Rough figures, taken from calculations and perturbed at random.

Property: binding energy (E_F at midgap, positive if bound); system: the F_O–Ta_Sn pair in rutile stannic oxide; approximate HSE06 hybrid DFT value: -0.10 eV.
Result for the Nb_Hf–F_i pair in baddeleyite-type hafnium dioxide (remark: Nb_Hf–F_i can rearrange into a lower defect), approximate HSE06 hybrid DFT level, ε(-/2-) − E_v: 4.59 eV.
Within approximate r2SCAN meta-GGA, the binding energy (V_O[2+] + H_i[+] ⇌ (V_O-H_i)[3+], positive if bound) for the V_O–H_i pair in monoclinic hafnium dioxide (P21/c, monoclinic) comes to -0.34 eV.
If approximate r2SCAN+rVV10 with HSE06 band edges is used for cubic SnF3(100) with a tetragonal ZnSnAs2(100) overlayer, the resulting valence band discontinuity ΔE_v (positive if higher in the film) is about 2.1 eV.
The entry for cubic FeNi3(111) on hexagonal BaAgSb(0001) (remark: this method failed a lab check: a barrier's change between two metals on one substrate) records the approximate r2SCAN+rVV10 with HSE06 band edges E_F − E_v at the interface as about -0.26 eV.
Checked the approximate HSE06 hybrid DFT transfer energy from bulk Si to bulk Ge for O_i at the Ge/Si(111) heterointerface (1.95×10¹⁴/cm²) and got 1.42 eV.
Here the energy at the top of the highest solute-atom jump for diffusion of Ni-site Mo via Ni vacancies in orthorhombic nickel monosilicide (Pnma, orthorhombic) is given by approximate r2SCAN meta-GGA as about 2.24 eV.
Next is substitutional C on Ge or Si sites at the Si/Si0.75Ge0.25(001) heterointerface (0.41×10¹⁴/cm²) (remark: the alloy is an ordered stand-in), where approximate r2SCAN meta-GGA puts the dopant energy at the interface relative to that in bulk Si0.75Ge0.25 at about -0.11 eV.
Q: What is the approximate HSE06 hybrid DFT relative energy of the interface interstitial (main interface site as zero) for Br as an interstitial at the interface of Si0.5Ge0.5 on Ge(001) (1.55×10¹⁴ per cm²) (remark: the alloy is an ordered stand-in)? A: 0.05 eV.
We consider Y on Hf's site next to Y on Hf's site in HfZrO4 (Pc, an ordered alloy), for which the approximate HSE06 hybrid DFT binding energy (neutral pair from neutral constituents, positive if bound) is about -0.1 eV.
Within the approximate HSE06 hybrid DFT approximation, the binding energy (neutral pair from neutral constituents, positive if bound) for Cl on Se's site next to N on Se's site in zinc-blende ZnSe (F-43m) takes the value 3.1 eV.
With approximate r2SCAN meta-GGA, the migration barrier height along [0 0 1] for migration of the Hf interstitial in zircon-type ZrSiO4 (I41/amd, tetragonal, net charge +4) is 1.5 eV.
Approximate r2SCAN meta-GGA dopant energy at the interface relative to that in bulk GaAs for Be replacing Al or Ga at the interface of AlAs grown on GaAs(001) (0.78×10¹⁴/cm²): 0.0 eV.
Turning to the Be_C–O_C pair in cubic diamond (carbon), the approximate r2SCAN meta-GGA E_rel (lowest found at r = 2.52 Å, q = 0, zero at the nearest pair) amounts to 3.62 eV.
With approximate r2SCAN meta-GGA, the vacancy formation energy for diffusion of Cu-site Al via Cu vacancies in fcc copper (Fm-3m, cubic) is 0.83 eV.
At the approximate HSE06 hybrid DFT level, the binding energy (neutral pair from neutral constituents, positive if bound) for Be on Si's site next to Sc on Si's site in 4H-SiC (P63mc) (remark: Be_Si–Sc_Si can rearrange into a lower defect) is 1.14 eV.
